Estimates for ideal, clean interfaces

estimated r²SCAN+rVV10 gives the hexagonal Li$_3$As (10-10)/trigonal Ag$_2$BaS$_2$ (0001) interface a work of separation of 1.19 J/m². estimated r²SCAN+rVV10 predicts that the cubic SrHg (100)/cubic NaCl (100) interface (remark: this method failed a lab check: work of separation) has a work of separation of 0.5 J/m². estimated r²SCAN+rVV10 gives the cubic Laves phase MgCu$_2$ (100)/zircon-type YVO$_4$ (110) interface (remark: this method failed a lab check: work of separation) a work of separation of 1.13 J/m². estimated r²SCAN+rVV10 predicts that the tetragonal TiAl (001)/tetragonal Ta$_2$B (101) interface has a work of separation of 4.89 J/m². estimated r²SCAN+rVV10 gives the tetragonal Hf$_3$Si$_2$ (100)/cubic K$_2$Se (111) interface (remark: this method failed a lab check: work of separation) a work of separation of 0.93 J/m². estimated r²SCAN+rVV10 gives the orthorhombic CaAg (010)/cubic V$_3$Sn (100) interface a work of separation of 1.96 J/m². estimated r²SCAN+rVV10 gives the L12 NbRh$_3$ (110)/hexagonal TiB$_2$ (0001) interface a work of separation of 6.13 J/m². estimated r²SCAN+rVV10 predicts that the cubic TiRu (111)/tetragonal KInTe$_2$ (100) interface (remark: this method failed a lab check: work of separation) has a work of separation of 2.38 J/m².